| Crystal | Symmetry | System | Method | Remark | Result |
|---|---|---|---|---|---|
| amorphous S0.75Se0.18Ga0.07 | - | - | ML-r2SCAN+rVV10 | a learned potential made the glass | mass density (ρ) 2.60 g cm⁻³ |
| hexagonal WN(10-12) on a rutile IrO2(110) substrate | - | - | ML-r2SCAN+rVV10 | this method failed a lab check | interfacial work of separation 4.89 J m-2 |
| BiFeO3 | R-3 | at 300 K | ML-r2SCAN+U | - | phonon thermal conductivity of the isotopically pure crystal 4.9 W m-1 K-1 |
| cubic cadmium telluride | F-43m | F_Te center | ML-HSE06 | further charges may be stable | (0/1+) level relative to the valence band maximum 1.40 eV |
| monoclinic Sr3CaPt2 | C2/m | - | ML-r²SCAN | - | plasma frequency 2.22 eV |
| trigonal Mn2SnO5 | P321 | - | ML-HSE06 | - | estimated bandgap 1.92 eV |
| tetragonal MgIr2Al2 | P4/mbm | - | ML-r²SCAN | - | plasma frequency 5.17 eV |
| GaSb/In0.1875Al0.8125As0.6875Sb0.3125 on InAs(001) | - | - | ML-HSE06 + spin-orbit coupling | this method failed a lab check | band offset CBM(second layer) − CBM(first layer) 0.12 eV |
| orthorhombic AuTaTe5 | Cmcm | - | ML-r2SCAN+rVV10 | - | formation enthalpy -0.22 eV atom⁻¹ |
| cubic Tm3GaN | Pm-3m | (100)-oriented surface | an ML model of the study of adsorption in HSE06+D4 (starting from r2SCAN's structures) | - | HCOO adsorption energy (HSE06+D4) -3.88 eV |
| MnIr2 | P-3m1 | (0001) surface | ML-r²SCAN | - | surface formation energy 1.84 J m-2 |
| Fd-3m MgAl2O4(100) on P4/nmm PbBrF(001) | - | - | ML-r2SCAN+rVV10 with HSE06 band edges | - | band offset VBM(film) − VBM(substrate) -1.48 eV |